Approximate values from a learned model for materials that may not exist.

When a-W-Sr-O (cation ratio W:Sr = 76:24) is calculated with ML-r2SCAN meta-GGA (remark: a learned potential made the glass), the static dielectric constant is 10.0.